an ML model of a learned potential predicts that glassy Si–Sr–Mg–Al–O–N (21 at.% Si, 10.5 at.% Sr, 7.6 at.% Mg, 2.9 at.% Al, 44.6 at.% O and 13.3 at.% N) has a mass per unit volume of 3.25 g/cc.
an ML model of a learned potential predicts that amorphous Sb54Ge13Ga33 has a mass per unit volume of 5.41 g/cc.
an ML model of a learned potential gives glassy GaSbS (atomic ratio Ga:Sb:S = 33:14:53) a mass per unit volume of 3.82 g/cc.
an ML model of a learned potential predicts that glassy Si–La–Y–O–N (27.1 at.% Si, 4.6 at.% La, 3.5 at.% Y, 61.5 at.% O and 3.2 at.% N) has a mass per unit volume of 3.11 g/cc.
an ML model of a learned potential gives glassy Si–Y–Mg–Ti–O–N (15.8 at.% Si, 12.5 at.% Y, 8.1 at.% Mg, 4 at.% Ti, 45.9 at.% O and 13.7 at.% N) a mass per unit volume of 3.75 g/cc.
an ML model of a learned potential predicts that glassy GeTeS (atomic ratio Ge:Te:S = 28:14:58) has a mass per unit volume of 3.00 g/cc.
an ML model of a learned potential predicts that glassy SiTeSe (atomic ratio Si:Te:Se = 16:50:34) has a mass per unit volume of 4.51 g/cc.
an ML model of a learned potential predicts that amorphous Si57Ti37La6 oxide has a mass per unit volume of 2.99 g/cc.
an ML model of a learned potential predicts that glassy Si–Y–O (26.1 at.% Si, 8.7 at.% Y and 65.2 at.% O) has a mass per unit volume of 2.91 g/cc.
an ML model of a learned potential gives glassy La–Te–Al–O (23.6 at.% La, 9.5 at.% Te, 5 at.% Al and 61.9 at.% O) a mass per unit volume of 5.45 g/cc.
an ML model of a learned potential gives amorphous Ge43As16Se25S16 a mass per unit volume of 4.33 g/cc.
an ML model of a learned potential gives amorphous Y48Si33Sc19 oxynitride with 5% N a mass per unit volume of 4.14 g/cc.
an ML model of a learned potential predicts that glassy SiSeS (atomic ratio Si:Se:S = 30:14:56) has a mass per unit volume of 1.95 g/cc.
an ML model of a learned potential gives glassy SiTeS (atomic ratio Si:Te:S = 31:21:48) a mass per unit volume of 2.42 g/cc.
an ML model of a learned potential predicts that amorphous La80Si13Y7 oxide has a mass per unit volume of 5.63 g/cc.
an ML model of a learned potential predicts that amorphous Al73Sc27 oxide has a mass per unit volume of 3.20 g/cc.